Machine-learning estimates, not calculations

crystal, functional, interface separation energy [J m-2]
tetragonal HgCdTe₂(001) [zincblende (100)] with a PbFCl-type BaHBr(001) overlayer, ML-r2SCAN+rVV10, 0.42
P63/mmc Ho(10-11) on P63/mmc Be(0001), ML-r2SCAN+rVV10, 2.88